Estimates, from a fitted model

# ML-estimated unit-cell parameter a [ångströms]; ML-estimated volume per atom [Å³ per atom]
I4/mmm Ba<sub>2</sub>CoZn<sub>2</sub>As<sub>2</sub>O<sub>2</sub> is 4.117, 19.09
P4/mmm ErFLa<sub>2</sub>O<sub>4</sub> is 4.391, 15.65
P6/mmm As<sub>6</sub>Fe<sub>6</sub>Li is 5.300, 14.69
I4/mcm La2EuMnS5 is 8.74, 23.1
Fm-3m Pb<sub>0.1</sub>Sr<sub>0.9</sub>Se is 8.69, 30.1
Fm-3m Ge<sub>0.6877</sub>Sn<sub>0.2947</sub>Te is 6.167, 28.6
F-43m BaLiN is 5.281, 19.81
Pm-3m K<sub>3</sub>SH is 5.081, 26.9
Pm-3n Nb<sub>2.7</sub>W<sub>0.3</sub>Sn is 6.53, 18.22
Pm-3m Mn<sub>3</sub>Cu<sub>0.54</sub>Rh<sub>0.46</sub>N<sub>0.87</sub> is 3.873, 12.14
Fm-3m Ga<sub>0.08</sub>La<sub>0.92</sub> is 9.87, 35.8
R-3c Fe<sub>0.77</sub>V<sub>1.23</sub>O<sub>3</sub> is 6.71, 10.52
Fm-3m SrS<sub>0.4</sub>Te<sub>0.6</sub> is 5.539, 32.8
Fd-3m TbDy2 is 4.837, 31.5
Fm-3m MnOs<sub>2</sub>Pb is 6.145, 15.87
P-62m CeInGa is 4.895, 25.3
I4/mmm LuRu<sub>11</sub>Ti is 7.11, 14.75
Pm-3m SbAu<sub>3</sub> is 5.261, 18.88
R-3m CsTbSe<sub>2</sub> is 4.252, 32.3
I4/mmm CsNa<sub>2</sub>BN<sub>2</sub> is 4.598, 17.07
P6<sub>3</sub>/mmc InO<sub>2</sub> is 4.883, 11.95
I4/mcm SrC4O4 is 8.39, 13.63
P3m1 CaAlGeH is 4.111, 18.09
P4<sub>3</sub>22 NbZnAgO<sub>4</sub> is 6.189, 12.49
Im-3m Hf<sub>4</sub>Ni<sub>7</sub>Ge<sub>6</sub> is 7.24, 14.27
Fm-3m Cu<sub>8.1</sub>Fe<sub>0.9</sub>S<sub>8</sub> is 6.98, 16.75
P-3m1 Li4.2389Cu0.1311Al0.89Sn0.24Se4 is 8.96, 20.8
Pm-3m MnCaAs<sub>3</sub> is 4.702, 21.0
R-3m Ni8Sn2Sb is 4.630, 13.34
P4/mmm DyAl2IO4 is 4.731, 14.93
I-43m Fe<sub>3</sub>Sb<sub>5</sub>O<sub>12</sub> is 9.28, 14.71
rhodium monosulfide (P4/mmm) is 3.757, 14.77